Read every value below as a machine-learned estimate of what the stated method would give, not as a calculation or measurement. Some random noise has been added.

The entry for interstitial Nb in the interfacial region of IrGe/SiGe(110) (remark: an idealized interface) records the estimated r2SCAN segregation energy (dopant energy at the best interface site minus that inside the semiconductor) as about -2.5 eV.
Evaluating the pair binding strength (energy by which the neutral pair lies below its separate neutral constituents) for a defect pair in hexagonal La2O3 with one N atom in an interstitial position next to Pt at an interstitial site with estimated HSE06 gives about 3.75 eV.
The interface segregation energy (referenced to the dopant inside the semiconductor, negative if the best interface site attracts it) obtained with estimated r2SCAN for one Nb atom in an interstitial position at the junction of amorphous Al0.6Hf0.4O1.7 and SiGe(001) (remark: an idealized interface; a learned potential made the glass) is -0.5 eV.
Note that the estimated r2SCAN relaxed adhesion energy (work per area to split the interface, minimized over which surface keeps the impurity) for V2C(110) (ζ-Fe2N structure) coated with TiN(001), with O at 0.17 monolayer coverage at the boundary (remark: not checked against measurements) is about 1.41 J/m².
Result for the interface between TiN(001) and tetragonal zirconia-type HfO2(101) containing 4.5 F atoms per square nanometre (remark: not checked against measurements), estimated r2SCAN level, relaxed work of separation: 1.1 J/m².
The predicted relaxed work of adhesion for Sr(111) on C-ended WC(0001) (tungsten carbide structure) with 2.6 atoms of H per square nanometre where the two meet (remark: not checked against measurements), using estimated r2SCAN, is 3.5 J/m2.
The estimated HSE06 result for the pairing energy (isolated neutral defects minus neutral pair, positive if bound) of Re on the Al sublattice as a nearest neighbour of one Ru atom in an interstitial position in Al2O3 (C2/m) is 2.41 eV.
Using estimated HSE06, we find that the pairing energy (isolated neutral defects minus neutral pair, positive if bound) for the nearest-neighbour configuration of one Sn atom in place of a host Si atom and Pt at an interstitial site in SiGe is 0.6 eV.
The predicted binding energy (neutral pair relative to its separate neutral parts, positive if bound) for the Mn interstitial immediately neighbouring the O vacancy in TiO2 (I41/amd), using estimated HSE06, is 0.1 eV.
